Neural-network predictions for materials that may not exist (not first-principles results):

The (1 1 0) surface of InZnYSe₃ (space group Cmcm) (from the bulk band edges) was studied in ML-r2SCAN+rVV10, where its E_vac − E_VBM equals 4.97 eV.
The (1 3 0) surface of MgSrBaAsP (space group Cmc2₁) (from the bulk band edges) was studied in ML-r2SCAN+rVV10, where its E_vac − E_VBM equals 3.30 eV.
The (0001) surface of Ba3CoTa2O9 (space group P-3m1) (from the bulk band edges) was studied in ML-r2SCAN+U, where its E_vac − E_VBM equals 3.89 eV.
Within ML-r2SCAN+U, the (112̄2) surface of FeB₃F₁₂ (space group P6₃/m) (from the bulk band edges) is found to have an E_vac − E_VBM of 10.68 eV.
Within ML-r2SCAN, the (011) surface of Sr3Si4P6 (space group P21/m) (from the bulk band edges) is found to have an E_vac − E_VBM of 3.91 eV.
The (0 1 0) surface of GeB₃O₆ (space group P2₁/c) (from the bulk band edges) was studied in ML-r2SCAN, where its E_vac − E_VBM equals 7.80 eV.
The (011̄1) surface of Mg₂BaO₃ (space group P3̄m1) (from the bulk band edges) was studied in ML-HSE06, where its E_vac − E_VBM equals 4.17 eV.
Within ML-HSE06, the (110) surface of MgCd3S4 (space group I-42m) (from the bulk band edges) is found to have an E_vac − E_VBM of 6.89 eV.
The (0 1 0) surface of Ca₃Sb₄ (space group Fdd2) (from the bulk band edges) was studied in ML-r2SCAN+rVV10, where its E_vac − E_VBM equals 4.05 eV.
The (3 1 4̄) surface of Cs₂GeTe₃ (space group C2/m) (from the bulk band edges) was studied in ML-r2SCAN, where its E_vac − E_VBM equals 4.23 eV.
Within ML-r2SCAN, the (1 0 1) surface of BeCu₂GeS₄ (space group I4̄2m) (from the bulk band edges) is found to have an E_vac − E_VBM of 5.48 eV.
Within ML-HSE06, the (43̄1̄1) surface of zinc orthoperiodate (space group R3̄) (from the bulk band edges) is found to have an E_vac − E_VBM of 8.38 eV.
The (010) surface of Ta4Tl12As6C2O35 (space group P-1) (from the bulk band edges) was studied in ML-r2SCAN, where its E_vac − E_VBM equals 5.90 eV.
The (1 0 0) surface of Pb₃O₃H₂I₂ (space group C2/m) (from the bulk band edges) was studied in ML-HSE06, where its E_vac − E_VBM equals 6.48 eV.
Within ML-r2SCAN, the (1 1 0) surface of barium metaphosphate (space group C2/c) (from the bulk band edges) is found to have an E_vac − E_VBM of 6.58 eV.
Within ML-HSE06, the (1 1 0) surface of Rb₂Si₁₂H₁₂ (space group Fm3̄) (from the bulk band edges) is found to have an E_vac − E_VBM of 5.68 eV.
Within ML-r2SCAN+U, the (0 1 1) surface of NbTaCaBa₃O₉ (space group P1̄) (from the bulk band edges) is found to have an E_vac − E_VBM of 3.69 eV.
The (110) surface of SmVO4 (space group I41/amd) (from the bulk band edges) was studied in ML-r2SCAN (remark: 4f levels left out), where its E_vac − E_VBM equals 8.05 eV.
The (022̄1) surface of Ba₂O₃H₂ (space group R3̄m) (from the bulk band edges) was studied in ML-r2SCAN, where its E_vac − E_VBM equals 3.95 eV.
Within ML-HSE06, the (1 1 0) surface of cesium fluoride (space group Fm3̄m) (from the bulk band edges) is found to have an E_vac − E_VBM of 6.70 eV.
Within ML-r2SCAN, the (1 1 1) surface of ordered Mg₀.₇₅Zn₀.₂₅O (space group P4/mmm) (from the bulk band edges) is found to have an E_vac − E_VBM of 4.77 eV.
Within ML-HSE06, the (0 1 0) surface of PtMn₂O₆ (space group P2₁2₁2) (from the bulk band edges) is found to have an E_vac − E_VBM of 8.17 eV.
Within ML-r2SCAN+U, the (111) surface of Mn3Fe4V6O24 (space group P-1) (from the bulk band edges) is found to have an E_vac − E_VBM of 6.61 eV.
Within ML-HSE06, the (1 0 0) surface of MgCa₃Si₂S₈ (space group P2₁/c) (from the bulk band edges) is found to have an E_vac − E_VBM of 6.69 eV.